Estimates, from a fitted model

Table. ML-estimated Debye temperature [K].
platinum difluoride (PtF₂) | 224
LaTl₀.₄Se₀.₀₆S₁.₉₄ (Pbcm) | 230
Zn₄SiAs₂P₂ | 343
SiSbPd | 291
GaPt2In7 | 202
ScGe₂Ir₃ | 303
YSiAg | 369
Rh₀.₂Pd₀.₈ intermetallic | 302
K₀.₃Li₀.₇F (potassium lithium fluoride) (Fm-3m) | 501
Rb2SnS4 | 170
Fe9LaMg2 | 347
Be0.02Al1.98Ru | 540
SrCd₄Sn₂ intermetallic (P4₂/mnm) | 192
Bi2Cu | 151
LaNiSn3 | 234
W₅P₂.₄₁Ga₀.₅₉ | 344
MgSiSb₂ | 245
La₀.₇Pr₀.₃H₃ (lanthanum praseodymium hydride) | 392
TmBiGe (thulium bismuth germanide) | 205
CaGeS | 353
HoNbP (holmium niobium phosphide) | 331
Zn0.79Co0.21P | 398
Ca₂Zr₄O (calcium zirconium oxide) | 300
P₄Te₄IrO₂₂ | 352